These calculated values have been blurred a little, so none is exact

ordered zinc-blende In0.5Ga0.5As, diffusion of interstitial platinum, q = +1, unpaired electrons: 1 by approximate HSE06 (remark: The search reached its limit of time before it had tried every likely hop, so a lower path is likelier than usual) => E_m (along [1 -1 0] and possibly other directions) 0.69 eV
α-quartz germania, diffusion of interstitial tantalum, q = +5 by approximate HSE06 (remark: r2SCAN's barrier changed by +0.38 eV from the smaller supercell to the larger, so it may not be converged in the cell's size) => ΔE_m for 3D migration 1.99 eV
wurtzite beryllia, diffusion of interstitial silver, q = +1 by approximate r²SCAN (remark: In r2SCAN a form with the displaced host atom further from the guest, or the host further rearranged, lies up to 0.2 eV below the lowest compact form) => migration energy in the (0 0 1) plane 0.79 eV
3C-silicon carbide, diffusion of interstitial iron, q = 0, unpaired electrons: 2 by approximate r²SCAN => ΔE_m for 3D migration 2.59 eV
diamond-cubic germanium, diffusion of interstitial silver, q = +1 by approximate r²SCAN => ΔE_m for 3D migration 0.55 eV
zinc-blende cadmium telluride, diffusion of interstitial antimony, q = +1 by approximate HSE06 (remark: The search reached its limit of time before it had tried every likely hop, so a lower path is likelier than usual) => ΔE_m for 3D migration 0.13 eV
rock-salt titanium mononitride, diffusion of interstitial carbon by approximate r²SCAN => ΔE_m for 3D migration 1.8 eV
β-gallium(III) oxide, vacancy-mediated hafnium diffusion on the gallium sublattice, q = -2 by approximate r²SCAN (remark: r2SCAN's barrier changed by -0.35 eV from the smaller supercell to the larger, so it may not be converged in the cell's size) => E_mig along [0 1 0] 2.21 eV
zinc-blende ZnS, vacancy-mediated beryllium diffusion on the zinc sublattice, q = -2 by approximate HSE06 => ΔE_m for 3D migration 1.65 eV
polar orthorhombic hafnia, diffusion of interstitial copper, q = +2, unpaired electrons: 1 by approximate r²SCAN => E_mig along [0 0 1] 2.24 eV
TiO2 [I41/amd], Sn migration by the interstitial mechanism, anatase, charge +4 by approximate r²SCAN (remark: In r2SCAN a form with the displaced host atom further from the guest, or the host further rearranged, lies up to 0.2 eV below the lowest compact form) => ΔE_m for 3D migration 1.79 eV
BN [F-43m], Ru migration by the interstitial mechanism, zinc-blende, charge +2 by approximate r²SCAN => ΔE_m for 3D migration 3.63 eV
Y3Al5O12 [Ia-3d], Ge migration by the interstitial mechanism, garnet, charge +4 by approximate HSE06 (remark: r2SCAN's barrier changed by -0.59 eV from the smaller supercell to the larger, so it may not be converged in the cell's size; In r2SCAN a form with the displaced host atom further from the guest, or the host further rearranged, lies up to 0.6 eV below the lowest compact form) => ΔE_m for 3D migration 0.99 eV
rock-salt magnesia, diffusion of interstitial indium, q = +3 by approximate HSE06 (remark: In r2SCAN a form with the displaced host atom further from the guest, or the host further rearranged, lies up to 0.9 eV below the lowest compact form) => ΔE_m for 3D migration 1.66 eV
Al2O3 [R-3c], Ga migration by the vacancy mechanism, corundum, on Al's site, paired with a vacancy of Al, charge -3 by approximate HSE06 => ΔE_m for 3D migration 2.31 eV
zinc-blende ZnSe, diffusion of interstitial hafnium, q = +4 by approximate r²SCAN (remark: In r2SCAN a form with the displaced host atom further from the guest, or the host further rearranged, lies up to 0.1 eV below the lowest compact form) => ΔE_m for 3D migration 1.14 eV
zinc-blende boron arsenide, diffusion of interstitial argon, q = 0 by approximate HSE06 => ΔE_m for 3D migration 1.75 eV
β-silicon nitride, diffusion of interstitial chromium, q = +2, unpaired electrons: 4 by approximate r²SCAN => E_mig along [0 0 1] 0.12 eV
bixbyite indium(III) oxide, vacancy-mediated hafnium diffusion on the indium sublattice, q = -2 by approximate HSE06 => ΔE_m for 3D migration 2.59 eV
zinc-blende ZnTe, diffusion of interstitial titanium, q = +2, unpaired electrons: 2 by approximate r²SCAN => ΔE_m for 3D migration 1.37 eV
WSe2 [P63/mmc], In migration by the interstitial mechanism, bulk 2H, charge +1 by approximate HSE06 (remark: r2SCAN's barrier changed by -0.24 eV from the smaller supercell to the larger, so it may not be converged in the cell's size) => migration energy in the (0 0 1) plane 1.48 eV
rhombohedral LAO, diffusion of interstitial tantalum, q = +5 by approximate HSE06 (remark: In r2SCAN a form with the displaced host atom further from the guest, or the host further rearranged, lies up to 0.7 eV below the lowest compact form) => ΔE_m for 3D migration 4.18 eV
fcc elemental silver, diffusion of interstitial hydrogen by approximate r²SCAN => ΔE_m for 3D migration 0 eV
α-quartz silicon dioxide, diffusion of interstitial copper, q = +1 by approximate HSE06 => E_mig along [0 0 1] 0.21 eV
hexagonal lanthana, diffusion of interstitial ruthenium, q = +2 by approximate HSE06 (remark: If the spin changes on the way, to 2 unpaired electrons, the barrier in r2SCAN could be as low as 2.71 eV; If the spin changes on the way, to 2 unpaired electrons, the barrier in HSE06 could be as low as 2.69 eV) => migration energy in the (0 0 1) plane 3.1 eV
diamond-cubic carbon, diffusion of interstitial tungsten, q = 0 by approximate r²SCAN => ΔE_m for 3D migration 3.74 eV
ZrN [Fm-3m], Pd migration by the vacancy mechanism, rock-salt, on Zr's site, paired with a vacancy of Zr by approximate r²SCAN => ΔE_m for 3D migration 3.02 eV
TiSi2 [Fddd], He migration by the interstitial mechanism, C54 by approximate r²SCAN => ΔE_m for 3D migration 0.39 eV
zinc-blende aluminum arsenide, diffusion of interstitial vanadium, q = 0, unpaired electrons: 5 by approximate HSE06 => ΔE_m for 3D migration 0.98 eV
rhombohedral lithium tantalate, diffusion of interstitial nitrogen, q = -3 by approximate HSE06 => ΔE_m for 3D migration 1.49 eV
orthorhombic disilicon dinitride oxide, diffusion of interstitial germanium, q = 0 by approximate r²SCAN => E_mig along [0 0 1] 0.59 eV
InGaZnO4 [P2/m], Br migration by the interstitial mechanism, ordered crystalline, charge -1 by approximate r²SCAN (remark: r2SCAN's barrier changed by -0.40 eV from the smaller supercell to the larger, so it may not be converged in the cell's size; In r2SCAN another form that isn't compact lies up to 0.2 eV below the one that the barrier counts from) => E_mig along [0 1 0] 1.25 eV